Estimates for ideal, clean interfaces

cubic VFeSb(110) with a cubic Lu2Ti2O7(110) overlayer by ML-predicted r2SCAN+rVV10 -> work of separation 1.31 J/m²
Cu3Au(111) on Pb-ended PbTiO3(100) (tetragonal perovskite structure) by ML-predicted r2SCAN+rVV10 (remark: this method failed a lab check: a work of adhesion's change between two substrates) -> work of separation 0.75 J/m²
fluorite-structured CdF2(111)/Ce(001) interface by ML-predicted r2SCAN+rVV10 (remark: this method failed a lab check: a work of adhesion's change between two substrates) -> work of separation 2.59 J/m²
pyrite-type PdAs2(110) with a hexagonal Ti(0001) overlayer by ML-predicted r2SCAN+rVV10 -> work of separation 3.63 J/m²
P63/mmc MnSb(10-11) on Pnnm InS(010) by ML-predicted r2SCAN+rVV10 (remark: this method failed a lab check: work of separation) -> work of separation 1.35 J/m²
rhombohedral Bi2Te2S(0001) with a cubic GaP(111)A overlayer by ML-predicted r2SCAN+rVV10 -> work of separation 0.33 J/m²
cubic HfC(100) with a β-Mn-type Mo3Al2C(100) overlayer by ML-predicted r2SCAN+rVV10 -> work of separation 3.43 J/m²
I4mm BaSrTi2O6(100) [perovskite (110)] on Pnma CaTiO3(001) by ML-predicted r2SCAN+rVV10 -> work of separation 1.33 J/m²
orthorhombic Si2N2O(110) with an orthorhombic GeAsSe(001) overlayer by ML-predicted r2SCAN+rVV10 -> work of separation 0.69 J/m²
Fm-3m Co(111) on Pm-3m YbIn(111) by ML-predicted r2SCAN+rVV10 -> work of separation 2.63 J/m²
monoclinic MoO2(10-1) with a L12 ScRh3(110) overlayer by ML-predicted r2SCAN+rVV10 -> work of separation 2.36 J/m²
hexagonal MgTe(11-20) with a cubic LaAlO3(100) overlayer by ML-predicted r2SCAN+rVV10 -> work of separation 0.95 J/m²
pyrite-type PdAs2(100) with an orthorhombic PdGe(101) overlayer by ML-predicted r2SCAN+rVV10 -> work of separation 1.73 J/m²
NaCl-type NaI(100) with a tetragonal Pd4S(001) overlayer by ML-predicted r2SCAN+rVV10 (remark: this method failed a lab check: work of separation) -> work of separation 0.86 J/m²
rhombohedral RbHoO2(0001) with a L12 Ni3Si(100) overlayer by ML-predicted r2SCAN+rVV10 (remark: this method failed a lab check: work of separation) -> work of separation 0.48 J/m²
trigonal SrMg2As2(0001) with a cubic HfW2(100) overlayer by ML-predicted r2SCAN+rVV10 (remark: this method failed a lab check: work of separation) -> work of separation 2.65 J/m²